Estimated by a model fitted to DFT

According to ML-predicted r2SCAN+rVV10, a tetragonal TiSb2 (110)/tetragonal MoO2 (101) junction has a work of separation (WoS) of 2.07 J/m².
According to ML-predicted r2SCAN+rVV10, F-43m CdSe(110) on P21/c ZrO2(11-1) has a work of separation (WoS) of 0.61 J/m².
According to ML-predicted r2SCAN+rVV10, a cubic VN (100)/orthorhombic KNbO3 (100) junction (remark: this method failed a lab check: work of separation) has a work of separation (WoS) of 0.5 J/m².
At the ML-predicted r2SCAN+rVV10 level, a hexagonal Be (0001)/orthorhombic P2O5 (100) junction (remark: this method failed a lab check: work of separation) shows a work of separation (WoS) of 0.38 J/m².
According to ML-predicted r2SCAN+rVV10, Fm-3m Al(110) on P-3m1 TiTe2(0001) has a work of separation (WoS) of 0.69 J/m².
At the ML-predicted r2SCAN+rVV10 level, a WC-type ZrTe (10-11)/orthorhombic Ir2Si (010) junction shows a work of separation (WoS) of 3.29 J/m².
According to ML-predicted r2SCAN+rVV10, a cubic ScAl3 (111)/trigonal MgI2 (0001) junction (remark: this method failed a lab check: work of separation) has a work of separation (WoS) of 0.27 J/m².
At the ML-predicted r2SCAN+rVV10 level, a tetragonal Nb5Te4 (100)/cubic YIr2 (110) junction shows a work of separation (WoS) of 1.6 J/m².